Machine-learning estimates, not calculations

Crystal & Theory & Remark & Interfacial work of separation [J/m^2] \\
\hline
Pm-3m HoRh(110) on Pn-3m Cu2O(110) & ML-r2SCAN+rVV10 & this method failed a lab check: work of separation & 2.96 \\
interface between Pd (001) and La-ended X1 oxyorthosilicate-structured La₂SiO₅ (010) & ML-r2SCAN+rVV10 & this method failed a lab check: a work of adhesion's change between two substrates & 1.11 \\
HfMo₂ (100) [Fd3̄m]/TiN (100) [Fm3̄m] stack & ML-r2SCAN+rVV10 & - & 2.71 \\
Im-3m Cr(100) on F-43m CdTe(100) & ML-r2SCAN+rVV10 & this method failed a lab check: work of separation & 1.36 \\
interface between CuPd (110) and TaN (112̄0) (ε-TaN type) & ML-r2SCAN+rVV10 & this method has passed no lab check, and failed one on pairs that react & 2.2 \\
TiSi₂ (010) [Cmcm]/Rh (110) [Fm3̄m] stack & ML-r2SCAN+rVV10 & - & 5.46 \\
interface between Cu (111) and ruthenium diboride-structured OsB₂ (210) & ML-r2SCAN+rVV10 & this method has passed no lab check, and failed one on pairs that react & 3.17 \\
interface between RuAl (110) and Zr-ended orthorhombic perovskite-structured CaZrO₃ (010) & ML-r2SCAN+rVV10 & this method failed a lab check: a work of adhesion's change between two substrates & 1.65 \\
TiSe₂ (0001) [P3̄m1]/NbB₂ (0001) [P6/mmm] stack & ML-r2SCAN+rVV10 & - & 2.54 \\
La₃TaO₇ (001) [Cmcm]/Si₃Ge (112) [P4̄m2] [diamond structure (110)] stack & ML-r2SCAN+rVV10 & - & 1.83 \\
P42/nmc ZrO2(101) on Cmcm CaSO4(100) & ML-r2SCAN+rVV10 & - & 1.02 \\
Nb (100) [Im3̄m]/Nb₄O₅ (101) [P4₂/nmc] stack & ML-r2SCAN+rVV10 & - & 3.15 \\